Machine-learning estimates, not calculations

Formula; Symmetry; Case; Method; Result
zinc-blende GaAs; -; copper atom occupying a gallium site paired with substitutional nickel on the gallium sublattice; ML-estimated HSE06; binding energy (positive if they attract) (Cu_Ga(0) + Ni_Ga(0) → Cu_Ga–Ni_Ga(0)) 0.19 eV
monoclinic ZrO2; -; Mn at a Zr site beside C substituting for O; surrogate HSE06; binding energy (positive if they attract) (C_O(+6) + Mn_Zr(+1) → C_O–Mn_Zr(+7)) -0.33 eV
diamond cubic Si; Fd-3m; K interstitial and an interstitial H atom on neighbouring sites; surrogate HSE06; binding energy in the neutral charge state 1.47 eV
hexagonal La2O3; -; Se on O's site next to Sr on La's site; ML-predicted HSE06; stabilization energy of the pair in Se_O(0) + Sr_La(-1) → Se_O–Sr_La(-1) 0.21 eV
wurtzite GaN; -; complex of a Nb atom occupying a Ga site and substitutional Si on the Ga sublattice; ML-estimated HSE06; fixed-charge binding energy (q = +2) -0.35 eV
β-Si3N4; -; Si on N's site next to interstitial Mn; ML-predicted HSE06; binding energy of the +4 complex -0.23 eV
alpha-quartz SiO2; -; Y at a site normally held by Si paired with a single F interstitial at nearest-neighbour distance; ML-estimated HSE06; complex binding energy for total charge 0 1.78 eV
4H-SiC; -; Al_C substitution next to Ge on the Si site; surrogate HSE06; neutral-state association energy 0.14 eV
θ-Al2O3; -; interstitial N atom paired with one Ge atom in place of a host Al atom at nearest-neighbour distance; surrogate HSE06; energy gain upon Ge_Al(-1) + N_i(-1) → Ge_Al–N_i(-2) -0.07 eV
bixbyite Y2O3; -; substitutional Na on the Y sublattice paired with Te substituting for O; ML-estimated HSE06; reaction energy gain for Na_Y(-2) + Te_O(+2) → Na_Y–Te_O(0) 2.52 eV
wurtzite ZnO; P63mc; one Mg atom in place of a host Zn atom with N substituting for O as its nearest neighbour; ML-estimated HSE06; fixed-charge binding energy for Mg_Zn(0) + N_O(0) → Mg_Zn–N_O(0) 0.01 eV
ferroelectric orthorhombic HfO2; -; Ag on Hf's site next to As on Hf's site; surrogate HSE06; binding energy (positive if they attract) (Ag_Hf(-3) + As_Hf(-3) → Ag_Hf–As_Hf(-6)) -0.76 eV
rhombohedral perovskite LaAlO3; -; nearest-neighbor pair of Zr replacing an Al atom and a Si atom occupying an O site; ML-estimated HSE06; binding energy (attraction positive) for Si_O(-1) + Zr_Al(+1) → Si_O–Zr_Al(0) 0.47 eV
InGaZnO4; P2/m; substitutional I on the O site and Ba on the Ga sublattice on neighbouring sites, an ordered alloy; ML-estimated HSE06; charge-neutral pair binding energy 2.69 eV
zincblende SiGe; -; vanadium interstitial next to germanium-site sulfur, an ordered alloy; ML-estimated HSE06; binding energy for (S_{Ge}–vanadium_{i})[+2] formed from S_{Ge}[+1] + vanadium_{i}[+1] (positive if bound) 0.58 eV
h-BN; P63/mmc; one Al atom in place of a host B atom directly beside the Ti-on-B substitution; estimated HSE06; binding energy (positive if they attract) (between neutral defects) 0.33 eV
α-Ge; -; interstitial C and an interstitial Ge atom on neighbouring sites; ML-estimated HSE06; defect-pair binding energy for C_i(0) + Ge_i(+2) → C_i–Ge_i(+2) 1.63 eV
zinc-blende InP; -; Sc-on-In substitution with a single Hf atom replacing In as its nearest neighbour; estimated HSE06; reaction energy gain for Hf_In(+1) + Sc_In(0) → Hf_In–Sc_In(+1) 0 eV
HfZrO4; Pc; I on O's site next to W on Zr's site, an ordered alloy; ML-estimated HSE06; binding energy of the +1 complex 0.65 eV
beta-Ga2O3; C2/m; nearest-neighbour pair of the Mo_Ga substitutional defect and substitutional Nb on the Ga site; ML-estimated HSE06; binding energy (attraction positive) for Mo_Ga(+2) + Nb_Ga(+2) → Mo_Ga–Nb_Ga(+4) -1.26 eV
bulk 2H-MoS2; -; Al in place of one Mo atom paired with an extra, interstitial Co atom; ML-estimated HSE06; binding energy (positive if they attract) (between neutral defects) 1.98 eV
hafnon, HfSiO4; -; Na on Si's site next to P on Si's site; surrogate HSE06; binding energy (positive if they attract) (Na_Si(-3) + P_Si(-1) → Na_Si–P_Si(-4)) -0.37 eV
wurtzite AlN; P63mc; Mg in place of one Al atom beside K in place of one Al atom; estimated HSE06; association energy for K_Al(+2) + Mg_Al(0) → K_Al–Mg_Al(+2) 0.65 eV
cuprite Cu2O; -; Ba_Cu substitutional defect paired with the Cr interstitial at nearest-neighbour distance; surrogate HSE06; E_B (neutral) 0.1 eV